Predictions of a model fitted to DFT for known or invented materials (not simulated directly)

We ran ML-r2SCAN on Sc3Pt2CuIn3 intermetallic (P-62m) and found that its visible light transmission (VLT) through a 10 nm film is 22.7 %.